These notes report only estimates from a machine-learned model of what the named methods would give, not calculations or measurements. Some random noise has been added.

Within the estimated DFT-HSE06 approximation, the total association energy (energy released when the vacancy and all dopants come together, all species neutral) for the vacancy-centred Be3SnV cluster in diamond-cubic Ge takes the value about 2.5 eV.
For the complex binding energy (energy cost of separating the pair) for neutral defects for Ag_Ge-Ag_Si in zinc-blende SiGe (F-43m, long-range-ordered alloy), the estimated DFT-HSE06 value is 0.91 eV.
What does estimated DFT-HSE06 give for the sequential binding energy (energy with which the preformed neutral cluster holds one further neutral interstitial) of Pt at an interstitial site attached to a vacancy with four As on neighbouring lattice sites in diamond-cubic germanium? 2.32 eV.
If you need the pairing energy (isolated defects minus complex) for neutral pair from neutral constituents for the Hf-Re pair (Hfᵢ–Re_Ge) in diamond-cubic germanium, estimated DFT-HSE06 gives 2.3 eV.
Turning to a complex of one vacancy and four In on adjoining lattice sites in diamond-cubic Ge with the Cl_i defect attached, the estimated DFT-HSE06 interstitial detachment energy (cost of moving the added interstitial far from the cluster, all species neutral) amounts to 3.8 eV.
The binding energy (positive if they attract) (between neutral defects) for the complex formed by F replacing Ge and Cu replacing Si (FGe–CuSi) in zinc-blende Si<sub>0.5</sub>Ge<sub>0.5</sub> (ordered alloy phase), according to estimated DFT-HSE06, is 1.9 eV.
Method: estimated DFT-HSE06; property: binding energy Eb for neutral defects (isolated defects minus complex); structure: Cd on Ge's site next to In on Si's site in zinc-blende SiGe (F-43m, an ordered alloy); value: 0.2 eV.
With exchange and correlation described by estimated DFT-HSE06, the Eb (positive = bound) for neutral defects for a nearest-neighbor Pd_Ge–Cd_Ge pair in diamond-cubic germanium is about 0.8 eV.
Here the interstitial-to-cluster binding energy for interstitial Fe bound to the vacancy-dopant cluster P2V in diamond cubic Si (Fd3̄m) (remark: all defects neutral) is given by estimated DFT-HSE06 as about 3.3 eV.
The estimated DFT-HSE06 prediction for the neutral-interstitial binding energy of a dopant-vacancy complex of composition N3V in α-germanium after capturing the Pt interstitial is about 1.4 eV.
The trapping energy (energy released when the neutral cluster binds one more neutral interstitial) for the complex formed when interstitial Sc joins the AsV complex in diamond cubic silicon, according to estimated DFT-HSE06, is about 3.14 eV.
Estimated DFT-HSE06 predicts the interstitial detachment energy (cost of moving the added interstitial far from the cluster, all species neutral) for an interstitial Cu atom held at the dopant-decorated vacancy Mg4V in diamond-cubic Ge (Fd-3m) to be 1.7 eV.
We consider Pt on Ge's site next to interstitial O in zinc-blende SiGe (F-43m, an ordered alloy), for which the estimated DFT-HSE06 binding energy (positive if they attract) (between neutral defects) is about 0.0 eV.
For a system consisting of the F_i defect added to a vacancy decorated with three B on adjacent substitutional sites in diamond cubic silicon (Fd-3m), the estimated DFT-HSE06 interstitial trapping energy (energy before capture minus energy after, neutral charge states throughout) is about 3.6 eV.
In this work, the E$_{bind}$ (energy cost of separating the pair) for neutral defects for the Br-Sr pair (Br$_{Si}$–Sr$_{Ge}$) in zincblende SiGe (F$\bar{4}$3m, #216, chemically ordered alloy) at the estimated DFT-HSE06 level is 3.4 eV.
